ML-r²SCAN with HSE06's shift gives amorphous La0.43Ge0.29Si0.28Ox (remark: a learned potential made the glass; this method failed a lab check) an estimated E_Tauc of 5.68 eV.
ML-r²SCAN with HSE06's shift gives amorphous Si79Al17Mo4 oxide (remark: a learned potential made the glass; this method failed a lab check) an estimated E_Tauc of 5.10 eV.
ML-r²SCAN with HSE06's shift predicts that amorphous Zr61Y25Al14 oxide (remark: a learned potential made the glass; this method failed a lab check) has an estimated E_Tauc of 5.26 eV.
ML-r²SCAN with HSE06's shift predicts that amorphous Si-Ca-Sc-Al-O-N (cation ratio Si:Ca:Sc:Al = 70:13:9:8, N/(N+O) = 0.46) (remark: a learned potential made the glass; this method failed a lab check) has an estimated E_Tauc of 4.65 eV.
ML-r²SCAN with HSE06's shift predicts that amorphous Si84Nb16 oxynitride with 17% N (remark: a learned potential made the glass; this method failed a lab check) has an estimated E_Tauc of 3.98 eV.
ML-r²SCAN with HSE06's shift predicts that amorphous Hf0.75Zr0.21La0.04Ox (remark: a learned potential made the glass; this method failed a lab check) has an estimated E_Tauc of 5.32 eV.
ML-r²SCAN with HSE06's shift gives amorphous Te74Hf19Cu7 oxide (remark: a learned potential made the glass; this method failed a lab check) an estimated E_Tauc of 3.60 eV.
ML-r²SCAN with HSE06's shift predicts that amorphous Hf83Mg17 oxide (remark: a learned potential made the glass; this method failed a lab check) has an estimated E_Tauc of 5.55 eV.
ML-r²SCAN with HSE06's shift gives amorphous Sc–Ge–Te–Se (18 at.% Sc, 45 at.% Ge, 11 at.% Te and 26 at.% Se) (remark: a learned potential made the glass; this method failed a lab check) an estimated E_Tauc of 0.96 eV.
ML-r²SCAN with HSE06's shift gives amorphous Ca0.55Hf0.45Ox (remark: a learned potential made the glass; this method failed a lab check) an estimated E_Tauc of 5.42 eV.
ML-r²SCAN with HSE06's shift predicts that amorphous Al–As–Te (44 at.% Al, 34 at.% As and 22 at.% Te) (remark: a learned potential made the glass; this method failed a lab check) has an estimated E_Tauc of 1.54 eV.
ML-r²SCAN with HSE06's shift predicts that amorphous Zr0.68Ta0.24Ga0.08Ox (remark: a learned potential made the glass; this method failed a lab check) has an estimated E_Tauc of 4.91 eV.
ML-r²SCAN with HSE06's shift gives amorphous Ti0.7Sr0.3Ox (remark: a learned potential made the glass; this method failed a lab check) an estimated E_Tauc of 4.33 eV.
ML-r²SCAN with HSE06's shift predicts that amorphous Y0.55Ta0.45Ox (remark: a learned potential made the glass; this method failed a lab check) has an estimated E_Tauc of 5.01 eV.
ML-r²SCAN with HSE06's shift predicts that amorphous Si66B23Al6Zr5 oxynitride with 46% N (remark: a learned potential made the glass; this method failed a lab check) has an estimated E_Tauc of 4.18 eV.
ML-r²SCAN with HSE06's shift gives amorphous Zr65Ni30Ti5 oxide (remark: a learned potential made the glass; this method failed a lab check) an estimated E_Tauc of 4.51 eV.